Estimated by a model fitted to DFT

When the Si–Y complex (SiZn–YZn) in ZnO (zinc(II) oxide) is calculated with ML-estimated HSE06, the pair binding energy (positive means attraction) for neutral pair from neutral constituents is -0.87 eV. We ran estimated HSE06 on As on In's site next to interstitial F in zinc-blende InP (F-43m) and found that its pair binding energy (positive means attraction) for neutral pair from neutral constituents is 1.19 eV. We ran ML-predicted HSE06 on P on N's site next to Y on Ga's site in wurtzite GaN (P63mc) (remark: shallow levels aren't counted) and found that its charge-state transition level (0/1+) referenced to the VBM is 0.42 eV. When Mo on Zn's site next to interstitial Na in zinc-blende ZnSe (F-43m) is calculated with estimated HSE06, the pair binding energy (positive means attraction) for Mo(Zn)[1+] + Na(i)[1+] → (Mo(Zn)–Na(i))[2+] is -0.22 eV. When diffusion of interstitial Ca in bixbyite scandia (2+ charge state) is calculated with ML-predicted r²SCAN, the migration barrier is 1.85 eV. When the C–vacancy pair moving on the O sublattice in rutile germania (neutral charge state) is calculated with surrogate r²SCAN, the migration barrier is 2.85 eV. We ran ML-HSE06 on the Al–O complex (Al(Si)–O(i)) in zinc-blende Si0.5Ge0.5 (atomically ordered alloy) and found that its pair binding energy (positive means attraction) for Fermi level at the conduction band minimum is 0.17 eV. When Ca migration by the interstitial mechanism in SiC (P63mc) (4H, charge +2) is calculated with estimated HSE06, the migration barrier is 2.37 eV.